In place of calculations or measurements, all entries below give a machine-learned model's estimate of what the named method would yield. Some random noise has been added.

Within surrogate r2SCAN, the relaxed work of separation for Ag(111) on LaInO3(010) (orthorhombic perovskite structure) with O at a dose of 8.4e14 cm^-2 where the two meet (remark: not checked against measurements) comes to 1.5 J/m2.
For the relaxed adhesion energy (work per area to split the interface, minimized over which surface keeps the impurity) of Nb(110) on Nb2O5(111) (B-type pentoxide structure) with 3.0 B atoms per square nanometre trapped beneath the film (remark: not checked against measurements), surrogate r2SCAN yields about 1.7 J/m2.
Evaluating the relaxed work of separation (impurity left on the energetically preferred surface) for NiAl(110) bonded to anti-rutile-type Ti2N(110) with F at 6.3 atoms per nm² in between (remark: this method has passed no lab check, and failed one on pairs that react) with surrogate r2SCAN+rVV10 gives 0.71 J/m2.
Using surrogate r2SCAN, we find that the bulk-to-interface transfer energy (dopant energy at the best interface site minus that in the semiconductor) for an interstitial Mo atom located at the Ge(001)/Ir boundary (remark: an idealized interface) is -3.1 eV.
Within surrogate r2SCAN, the solute segregation energy (energy with the dopant at its preferred interface site less that with it in the semiconductor) for interstitial vanadium at the junction of PtAl2 and Si(110) (remark: an idealized interface) comes to -2.5 eV.
Turning to S on the P sublattice and an interstitial Co atom on neighbouring sites in zinc-blende InP, the surrogate HSE06 neutral-pair binding energy amounts to 0.22 eV.
Property: pair binding energy; system: a single Nb atom replacing Al immediately neighbouring one F atom in an interstitial position in LaAlO3 (remark: all defects neutral); surrogate HSE06 value: about 5.4 eV.
Surrogate HSE06 | the first-neighbour pair formed by As substituting for Ge and Be substituting for Ge in rutile GeO2 | binding energy (neutral pair relative to its separate neutral parts, positive if bound) | 3.8 eV
Based on surrogate r2SCAN, the interfacial work of separation for the interface between W(110) and La2SiO5(-101) (X1 oxyorthosilicate structure) containing 1/2 ML of Cl (remark: not checked against measurements) is estimated at about 0.2 J/m2.
At the surrogate r2SCAN+rVV10 level, the work of adhesion (energy per area to part the interface into relaxed surfaces, leaving the impurity where the energy is lower) for the interface between Ru(0001) and HfO2(111) (baddeleyite structure) containing H at a dose of 7.2e14 cm^-2 (remark: this method failed a lab check: a work of adhesion's change between two substrates) is 1.01 J/m2.
We report the surrogate r2SCAN+rVV10 relaxed work of separation (impurity left on the energetically preferred surface) for a film of Sr(111) on CuAl2-type W2B(101) with a sheet density of 1.2e15 O atoms per cm² at the interface (remark: this method has passed no lab check, and failed one on pairs that react) as 2.6 J/m².
